- RbLiPbO3 (P21/m): ML-r²SCAN CBM effective mass 0.5 m0